Rough figures, taken from calculations and perturbed at random

* GeO2 (P3121), Cl(i)(-1), α-quartz: approximate HSE06 long-range migration barrier (along [0 0 1]) 0.31 eV
* TiO2 (P42/mnm), mobile interstitial Au carrying total charge +1, rutile: approximate r2SCAN long-range migration barrier (along [0 0 1]) 1.15 eV
* Al2O3 (C2/m), migration of interstitial Br, θ-phase, charge -1: approximate r2SCAN (remark: In r2SCAN a form with the displaced host atom further from the guest, or the host further rearranged, lies up to 0.5 eV below the lowest compact form) migration energy (along [0 1 0]) 1.18 eV
* zinc-blende ZnTe, P on interstitial sites with charge +1: approximate r2SCAN energy barrier for diffusion (excluding formation) (in all three dimensions) 0.81 eV